In place of calculations or measurements, all entries below give a machine-learned model's estimate of what the named method would yield. Some random noise has been added.

Turning to the Ta interstitial at the interface of Nb (bcc) on Ge (111) (remark: an idealized interface), the surrogate r²SCAN segregation energy (final minus initial energy as the dopant leaves the semiconductor interior for the best interface site) amounts to -3.8 eV.
Within the surrogate r²SCAN approximation, the segregation energy (negative when the best interface site is more stable than a site inside the semiconductor) for a substitutional Al atom at the interface of HfGe2 (C49) on Si (110) (remark: an idealized interface) takes the value -1.45 eV.
In surrogate r²SCAN, the interface segregation energy (referenced to the dopant inside the semiconductor, negative if the best interface site attracts it) associated with ZrGe (FeB type) on SiGe (110) with the Cu interstitial at the interface (remark: an idealized interface) is -2.3 eV.
Within surrogate r²SCAN, the interfacial dopant segregation energy for a single B atom replacing Si at the interface that SiGe (110) forms with V3Ge (remark: an idealized interface) comes to -0.9 eV.
The predicted interfacial dopant segregation energy for Nb at an interstitial site at the plane of contact between PdGa5 (relaxed from COD 1522867) and Si (110) (remark: an idealized interface), using surrogate r²SCAN, is -1.93 eV.
For a system consisting of Ga on a host lattice site at the boundary between Ge (100) and a film of PdIn (remark: an idealized interface), the surrogate r²SCAN segregation energy (best interface site versus semiconductor bulk, negative values favour pile-up) is -0.83 eV.
Note on a single Te atom replacing Si at the interface of Si (111) with an overlayer of ErS (relaxed from COD 1527342) (remark: an idealized interface): energy of segregation (dopant at the optimal interface site minus dopant in the semiconductor) with surrogate r²SCAN is -2.4 eV.
